Estimates, from a fitted model

For each compound: ML-estimated Debye temperature [K]; ML-estimated Hill shear modulus [GPa]
YAlAu 276 47.9
Ho2Hg5 166 25.9
K(PdSb₃)₄ 198 25.6
SrHf2(BO4)2 453 63
SrEuMn₂Sb₃ 207 25.2
Ba₂CuO₃ 334 44.2
Al1.01Co0.4802In0.0148Ni0.495 535 86
NbSeTiVZr 340 65